Machine-learning estimates for possibly hypothetical materials:

ScZrSb (P4/nmm, no. 129); ML-r2SCAN meta-GGA; energy of the lowest plasmon mode 16 eV
Ba3Al8Co3 (Immm, no. 71); ML-r²SCAN+rVV10; energy of the lowest plasmon mode 12 eV
BaLaAg4Pd4Au (R-3m); ML-r2SCAN meta-GGA; energy of the lowest plasmon mode 8 eV
La5Rh2Au (I4/mcm, no. 140); ML-r2SCAN meta-GGA; energy of the lowest plasmon mode 11 eV
La3Ni2Sn4 (C2/m, no. 12); ML-r2SCAN meta-GGA; energy of the lowest plasmon mode 13 eV
SrSi3 (R-3m, no. 166); ML-r2SCAN meta-GGA; energy of the lowest plasmon mode 15 eV
Cu5Ga (Cmmm, no. 65); ML-r2SCAN meta-GGA; energy of the lowest plasmon mode 13 eV
Cu2Pd8RuPt (P4/mmm, no. 123); ML-r2SCAN meta-GGA; energy of the lowest plasmon mode 11 eV
Ti4V2FePt2 (Pm-3m, no. 221); ML-r2SCAN meta-GGA; energy of the lowest plasmon mode 12 eV
LaScNi2Si2 (Pc, no. 7); ML-r2SCAN meta-GGA; energy of the lowest plasmon mode 15 eV
Sr2Pd4InP3 (P-4m2, no. 115); ML-r2SCAN meta-GGA; energy of the lowest plasmon mode 14 eV
Y2GeTe7 (Cmm2, no. 35); ML-r2SCAN meta-GGA; energy of the lowest plasmon mode 16 eV